# ML estimates for materials that may not exist (not simulated directly)

compound & space group & system & theory & remark & result \\
\hline
amorphous Si93N7 at 2.399 g/cm³ & - & - & ML-r2SCAN+rVV10 & a learned potential made the glass & elastic modulus 123 GPa \\
Mg (0001) bonded to C49-type TiSi2 (001) & - & - & ML-r2SCAN+rVV10 & this method failed a lab check & work of separation (WoS) 1.73 J m-2 \\
MgPd/CdZnTe2 (110) interface & - & - & ML-DFT-r2SCAN & - & γ_int 0.44 J m-2 \\
Cr7Au3O12 & P6_3/mcm & - & ML-r2SCAN, quasi-harmonic to first order & - & average linear CTE at 300 K (r2SCAN) 4.6 ppm/K \\
ScAu/diamond (110) interface & - & - & ML-DFT-r2SCAN & - & γ_int 3.16 J m-2 \\
Sc2Ca2OI5 & P2_1 & - & ML-r2SCAN+rVV10 & - & formation energy from the elements -1.91 eV atom⁻¹ \\
eta-Zn3Zr3O & - & Zn vacancy diffusion, path: the easiest & ML-r2SCAN on a learned potential's paths & - & migration energy 0.74 eV \\
Al0.375Ga0.625As/In0.0625Al0.375Ga0.5625As on GaAs(001) & - & - & ML-HSE06+SOC & this method failed a lab check & valence band offset ΔE_v (positive if lower in In0.0625Al0.375Ga0.5625As) -0.03 eV \\
a-Ge0.33Te0.28Se0.18Sb0.14As0.07 & - & - & an ML model of a learned potential & - & ρ_mass 5.25 g/cm3 \\
PtAl (100) (P2_13) covered by Au (100) (Fm-3m) & - & - & ML-r2SCAN+rVV10 & this method failed a lab check & work of interfacial separation 2.56 J m-2 \\
HfRh/H-terminated diamond (111) interface & - & - & ML-r2SCAN with HSE06 band edges & this method failed a lab check & Φ_Bn 4.37 eV \\
Au2CaO6 & Immm & - & ML-r2SCAN, with HSE06's ε∞ & - & ε_s 10.2 \\
Mn2LiO4 & I4_1/amd & Mn–Li antisite pair, charge: 0 & ML-DFT-r2SCAN & - & energy required to interchange two atoms on nearby lattice sites 1.25 eV \\
Y2O6Te & I4_1/acd & - & ML-DFT-r2SCAN & without LO-TO splitting & highest-frequency Γ mode without LO–TO splitting 824 cm-1 \\
GeSiS3 & P2_1/c & Sb at the Ge position (Sb_Ge), in the growth that favours it most & ML-r2SCAN+rVV10 with HSE06 band edges & further charges may be stable & defect formation energy at mid-gap 0.87 eV \\
amorphous Ni73H27 at 1.760 g/cm³ & - & - & ML-r2SCAN+rVV10 & a learned potential made the glass & per-atom formation energy 0.16 eV atom⁻¹ \\
AgCa on top of a-SiO2 & - & - & ML-DFT-r2SCAN & a learned potential made the glass & unrelaxed W_sep 2.21 J m-2 \\
(11-23) In2ZnPt2 surface & P6_3/m & - & ML-DFT-r2SCAN & - & E_surf 1.07 J m-2 \\
Th2ZnAl3 & P-1 & - & ML-DFT-r2SCAN & - & elastic shear modulus 59 GPa \\
Tl dissolved in Ni at 400 K & - & - & ML-DFT-r2SCAN & - & ΔG_seg (bulk → GB) -0.99 eV \\
Sc5La5Sb3P2I15 & P3 & - & ML-r2SCAN+rVV10 & - & K_0 21.1 GPa \\
MgZr on top of a-Al2O3 & - & - & ML-DFT-r2SCAN & a learned potential made the glass & unrelaxed W_sep 1.83 J m-2 \\
(011) Na2SiS3 surface & P2_1/c & - & ML-RPBE & - & energy of hydrogen adsorption with the revised Perdew–Burke–Ernzerhof (RPBE) functional 1.57 eV \\
a-Si0.61Sc0.39Ox & - & - & ML-DFT-r2SCAN & a learned potential made the glass & predicted band gap including tail states 4.31 eV \\
P & Cmce & dilute Zr impurity & ML-r2SCAN+rVV10 & - & impurity solution energy relative to its pure element -1.00 eV \\
Zn2HgMgSe4 & I-42m & H in an interstitial position (H_i) & an ML model of the study of a defect (r2SCAN+rVV10, against HSE06's band edges) & further charges may be stable & E_f(defect) at E_F = (E_V + E_C)/2 for the most favorable chemical potentials 1.43 eV \\
CoAl (110) bonded to La2SiO5 (−101) & - & - & ML-r2SCAN+rVV10 with HSE06 band edges & - & Φ_Bn 2.70 eV \\
a-Bi0.52Al0.4Ge0.08Ox & - & - & ML-DFT-r2SCAN & a learned potential made the glass & static k value 17.2 \\
HfGe2O6 & C2/c & Al at the Hf position (Al_Hf) & ML-r2SCAN with HSE06 band edges & further charges may be stable & E(0/-) - E_VBM 1.66 eV \\
Ti & P6_3/mmc & dilute Au impurity & ML-DFT-r2SCAN & - & impurity solution energy relative to its pure element -0.86 eV \\
YZn3/Si (100) interface & - & - & ML-r2SCAN with HSE06 band edges & this method failed a lab check & Φ_Bn 0.15 eV \\
Ca2Mg2TeSe3 & C2 & Li at the Mg position (Li_Mg) & ML-r2SCAN+rVV10 with HSE06 band edges & further charges may be stable & E(0/-) - E_VBM 0.92 eV \\